Calculated results with some random noise added

Within approximate DFT-HSE06, the F_{C}-Ge_{Si} complex in 4H-silicon carbide is found to have an Eb for n-type limit, EF = Ec (positive = bound) of 0.59 eV.
Within approximate DFT-HSE06, Sn on Ga's site next to interstitial O in beta-Ga2O3 [C2/m] is found to have an Eb for Fermi level at the host's own trapped hole's level (positive = bound) of -0.49 eV.
Within approximate DFT-HSE06, the As_{N}-Ca_{Ga} complex in GaN (gallium nitride) (remark: As_N–Ca_Ga can rearrange into a lower defect) is found to have an Eb for As_{N}• + Ca_{Ga}• + h⁺ ⇌ (As_{N}-Ca_{Ga})••• (positive = bound) of 2.1 eV.
Within approximate DFT-HSE06, P on Si's site next to P on Si's site in β-Si3N4 [P63/m] is found to have an Eb for neutral defects (positive = bound) of 2.55 eV.
Within approximate DFT-HSE06, the Mg_{Ti}-Mg_{Ti} complex in anatase (titanium dioxide) (remark: the host may rearrange around Mg_Ti–Mg_Ti(0)) is found to have an Eb for neutral defects (positive = bound) of 1.27 eV.
Within approximate DFT-HSE06, Sc on Hf's site next to Ti on Hf's site in HfO2 [Pca21] is found to have an Eb for neutral defects (positive = bound) of 0.56 eV.
Within approximate DFT-HSE06, the Si_{B}-H_{i} complex in cubic boron nitride is found to have an Eb for neutral defects (positive = bound) of 4.49 eV.
The Si_{Zr}-Y_{Zr} complex in monoclinic zirconia was studied in approximate DFT-HSE06, where its Eb for Si_{Zr}• + Y_{Zr}′ ⇌ (Si_{Zr}-Y_{Zr})× (positive = bound) equals 0.3 eV.